ML estimates.

ML-r²SCAN gives CrMnPtC (P6_3mc, hexagonal) an interband imaginary permittivity ε″ at 1.25 eV of 35.9.
ML-r²SCAN gives Pd3Ir2Ge3 (Cmcm, orthorhombic) an interband imaginary permittivity ε″ at 1.25 eV of 26.9.
ML-r²SCAN gives Pt5Mn6 (Immm, orthorhombic) an interband imaginary permittivity ε″ at 1.25 eV of 31.7.
ML-r²SCAN predicts that ScPdV4 (Cmcm, orthorhombic) has an interband imaginary permittivity ε″ at 1.25 eV of 39.7.
ML-r²SCAN predicts that Dy9Nb6Cd25 (Cm, monoclinic) has an interband imaginary permittivity ε″ at 1.25 eV of 33.4.
ML-r2SCAN+rVV10 gives AgSiTeSe (P4/nmm, tetragonal) an interband imaginary permittivity ε″ at 1.25 eV of 3.19.
ML-r²SCAN predicts that Rh2HfIr (I4/mmm, tetragonal) has an interband imaginary permittivity ε″ at 1.25 eV of 42.8.
ML-r²SCAN predicts that ScRuGe (P-62m) has an interband imaginary permittivity ε″ at 1.25 eV of 25.6.